At the ML-HSE06+SOC level, the gallium phosphide/InxAl1−xAs (x = 0.3125) interface, coherently strained to (001)-oriented In0.375Ga0.625As (remark: this method failed a lab check) shows a valence-band offset (GaP minus In0.3125Al0.6875As) of 0.25 eV.
At the ML-HSE06+SOC level, the In0.3125Al0.6875As0.5625P0.4375/InxGa1−xP (x = 0.3125) interface, coherently strained to (001)-oriented GaAs (remark: this method failed a lab check) shows a valence-band offset (In0.3125Al0.6875As0.5625P0.4375 minus In0.3125Ga0.6875P) of -0.08 eV.
According to ML-HSE06+SOC, the HgxZn1−xS (x = 0.3125)/AlxGa1−xAs (x = 0.375) interface, coherently strained to (110)-oriented GaP (remark: this method failed a lab check) has a valence-band offset (Hg0.3125Zn0.6875S minus Al0.375Ga0.625As) of -1.16 eV.
According to ML-HSE06+SOC, the InxAl1−xAs (x = 0.4375)/InxGa1−xAs (x = 0.875) interface, coherently strained to (110)-oriented GaAs (remark: this method failed a lab check) has a valence-band offset (In0.4375Al0.5625As minus In0.875Ga0.125As) of -0.47 eV.
At the ML-HSE06+SOC level, the In0.625Ga0.375As0.875P0.125/In0.1875Al0.3125Ga0.5As interface, coherently strained to (001)-oriented InP (remark: this method failed a lab check) shows a valence-band offset (In0.625Ga0.375As0.875P0.125 minus In0.1875Al0.3125Ga0.5As) of 0.03 eV.
According to ML-HSE06+SOC, CdTe/MgSe0.25Te0.75 on Cd0.5625Mg0.4375S(001) (remark: this method failed a lab check) has a valence-band offset (CdTe minus MgSe0.25Te0.75) of 0.89 eV.
According to ML-HSE06+SOC, the GaAs1−xPx (x = 0.8125)/Zn0.25Cd0.125Mg0.625S0.875Te0.125 interface, coherently strained to (110)-oriented GaAs (remark: this method failed a lab check) has a valence-band offset (GaAs0.1875P0.8125 minus Zn0.25Cd0.125Mg0.625S0.875Te0.125) of 1.18 eV.
According to ML-HSE06+SOC, the GaAs1−xSbx (x = 0.6875)/AlxGa1−xSb (x = 0.375) interface, coherently strained to (001)-oriented InP (remark: this method failed a lab check) has a valence-band offset (GaAs0.3125Sb0.6875 minus Al0.375Ga0.625Sb) of -0.11 eV.
According to ML-HSE06+SOC, Al0.1875Ga0.8125As/Al0.125Ga0.875As on GaAs(001) (remark: this method failed a lab check) has a valence-band offset (Al0.1875Ga0.8125As minus Al0.125Ga0.875As) of -0.04 eV.
According to ML-HSE06+SOC, In0.375Ga0.625As/In0.8125Al0.125Ga0.0625As0.0625P0.9375 on In0.125Ga0.875As(001) (remark: this method failed a lab check) has a valence-band offset (In0.375Ga0.625As minus In0.8125Al0.125Ga0.0625As0.0625P0.9375) of 0.51 eV.
According to ML-HSE06+SOC, the Cd0.75Mg0.25S0.9375Te0.0625/In0.625Ga0.375As0.1875Sb0.8125 interface, coherently strained to (001)-oriented In0.25Al0.75Sb (remark: this method failed a lab check) has a valence-band offset (Cd0.75Mg0.25S0.9375Te0.0625 minus In0.625Ga0.375As0.1875Sb0.8125) of -1.49 eV.
At the ML-HSE06+SOC level, the Ge1−xSnx (x = 0.125)/Zn0.5625Mg0.4375S0.1875Se0.8125 interface, coherently strained to (001)-oriented ZnSe (remark: this method failed a lab check) shows a valence-band offset (Ge0.875Sn0.125 minus Zn0.5625Mg0.4375S0.1875Se0.8125) of 2.15 eV.
According to ML-HSE06+SOC, In0.3125Ga0.6875N/AlN on ZnO(10−10) (remark: this method failed a lab check) has a valence-band offset (In0.3125Ga0.6875N minus AlN) of 0.78 eV.
At the ML-HSE06+SOC level, the gallium arsenide/ZnxCd1−xS (x = 0.5) interface, coherently strained to (001)-oriented ZnSe (remark: this method failed a lab check) shows a valence-band offset (GaAs minus Zn0.5Cd0.5S) of 1.49 eV.
At the ML-HSE06+SOC level, the AlxGa1−xP (x = 0.5625)/In0.125Al0.5625Ga0.3125P interface, coherently strained to (001)-oriented Al0.1875Ga0.8125P (remark: this method failed a lab check) shows a valence-band offset (Al0.5625Ga0.4375P minus In0.125Al0.5625Ga0.3125P) of -0.08 eV.
At the ML-HSE06+SOC level, the Al0.25Ga0.75As0.875P0.125/GaAs1−xPx (x = 0.6875) interface, coherently strained to (001)-oriented GaAs (remark: this method failed a lab check) shows a valence-band offset (Al0.25Ga0.75As0.875P0.125 minus GaAs0.3125P0.6875) of 0.00 eV.
According to ML-HSE06+SOC, the ZnxCd1−xS (x = 0.25)/germanium interface, coherently strained to (001)-oriented Si0.75Ge0.25 (remark: this method failed a lab check) has a valence-band offset (Zn0.25Cd0.75S minus Ge) of -1.93 eV.
According to ML-HSE06+SOC, Al0.5625Ga0.4375P/Al0.625Ga0.375P on In0.1875Al0.8125P(001) (remark: this method failed a lab check) has a valence-band offset (Al0.5625Ga0.4375P minus Al0.625Ga0.375P) of 0.04 eV.
According to ML-HSE06+SOC, the gallium arsenide/AlxGa1−xP (x = 0.5) interface, coherently strained to (110)-oriented Si0.5Ge0.5 (remark: this method failed a lab check) has a valence-band offset (GaAs minus Al0.5Ga0.5P) of 0.82 eV.
According to ML-HSE06+SOC, Hg0.5Cd0.5S/In0.75Ga0.25As on In0.625Al0.375As(110) (remark: this method failed a lab check) has a valence-band offset (Hg0.5Cd0.5S minus In0.75Ga0.25As) of -0.93 eV.
At the ML-HSE06+SOC level, the Si1−xGex (x = 0.9375)/aluminum arsenide interface, coherently strained to (110)-oriented Si0.25Ge0.75 (remark: this method failed a lab check) shows a valence-band offset (Si0.0625Ge0.9375 minus AlAs) of 1.22 eV.
According to ML-HSE06+SOC, MgS0.875Te0.125/Si on InP(001) (remark: this method failed a lab check) has a valence-band offset (MgS0.875Te0.125 minus Si) of -1.51 eV.
At the ML-HSE06+SOC level, the In0.6875Ga0.3125As0.4375P0.5625/CdxMg1−xSe (x = 0.3125) interface, coherently strained to (001)-oriented InP (remark: this method failed a lab check) shows a valence-band offset (In0.6875Ga0.3125As0.4375P0.5625 minus Cd0.3125Mg0.6875Se) of 1.18 eV.
At the ML-HSE06+SOC level, the InxGa1−xAs (x = 0.75)/In0.1875Al0.1875Ga0.625As interface, coherently strained to (110)-oriented GaAs (remark: this method failed a lab check) shows a valence-band offset (In0.75Ga0.25As minus In0.1875Al0.1875Ga0.625As) of 0.33 eV.